Estimates, from a fitted model

ML-estimated lattice constant c [angstroms]:
Ge4S (P-421c) = 10.29
rhombohedral LaO12Ga6 (No. 166) = 17.68
V2GeC0.2N0.8 (P63/mmc) = 12.95
tetragonal Ba2Ti2Bi2OF2 (No. 139) = 21.60
tetragonal Tl3GeCl5 (No. 76) = 10.41
tetragonal (NH4)2SbCl6 (No. 141) = 9.56
Ba3Co2TeO9 (P63/mmc) = 15.43
hexagonal K3V2I9 (No. 194) = 13.13
hexagonal CoNiGe (No. 194) = 4.813
tetragonal KErTiO4 (No. 129) = 12.85
tetragonal CeNi0.4Pd0.4Bi2.03 (No. 129) = 9.92
CoI3 (P63/mcm) = 9.34
rhombohedral La6O12P (No. 148) = 11.29
tetragonal Lu2Pb3O5Cl2 (No. 139) = 17.25
Zr2CO (P63/mmc) = 11.19
trigonal BaNa4C6N6O6 (No. 163) = 16.03
Ca0.9La0.1As2Co1.89 (I4/mmm) = 10.68
rhombohedral Sr3NaPtO6 (No. 167) = 11.60
rhombohedral O3ZnZr (No. 148) = 14.68
tetragonal LaBr0.05Cl0.95O (No. 129) = 7.67
ZrW2C2 (P4/m) = 6.09
SrCa2N2 (P-3m1) = 7.08
hexagonal La1.7Y0.3Ni7 (No. 194) = 12.73
tetragonal Ni3Ge0.25Sb0.75 (No. 82) = 5.46